Estimates for ideal, clean interfaces

With surrogate r2SCAN+rVV10, we obtain for Os(0001) in contact with TiO2-terminated BaTiO3(001) (remark: this method failed a lab check: a work of adhesion's change between two substrates) an interface separation energy of 2.12 J/m^2.
With surrogate r2SCAN+rVV10, we obtain for TiRe(111) on top of Mn2Au(103) a work of separation per unit area of 3.62 J/m^2.
Calculations on FeB(001) on top of Mo3B2(100) with surrogate r2SCAN+rVV10 yield a work of separation per unit area of 3.78 J/m^2.
With surrogate r2SCAN+rVV10, we obtain for CeO2(111) on top of cubic ZnS(111)A a work of separation per unit area of 0.96 J/m^2.
With surrogate r2SCAN+rVV10, we obtain for Ta3B2(110) on top of Pm(0001) a work of separation per unit area of 3.54 J/m^2.
With surrogate r2SCAN+rVV10, we obtain for P-6m2 ZrTe(11-20) on I41/amd Sn(100) a work of separation per unit area of 1.25 J/m^2.
With surrogate r2SCAN+rVV10, we obtain for Fd-3m ZnFe2O4(100) on P63mc ZnS(10-10) [4H polytype] a work of separation per unit area of 0.95 J/m^2.
With surrogate r2SCAN+rVV10, we obtain for LiTl(110) on top of GeAsSe(001) (remark: this method failed a lab check: work of separation) a work of separation per unit area of 0.58 J/m^2.
With surrogate r2SCAN+rVV10, we obtain for Cu2ZnSnS4(001) on top of TlAgTe(100) a work of separation per unit area of 0.95 J/m^2.
Calculations on K2Pt(110) on top of ScPtSb(110) with surrogate r2SCAN+rVV10 yield a work of separation per unit area of 1.28 J/m^2.
Calculations on Mg2Si(110) on top of BeSe(110) with surrogate r2SCAN+rVV10 yield a work of separation per unit area of 0.45 J/m^2.
Calculations on ThSe2(101) on top of InGaZnO4(11-20) with surrogate r2SCAN+rVV10 yield a work of separation per unit area of 0.99 J/m^2.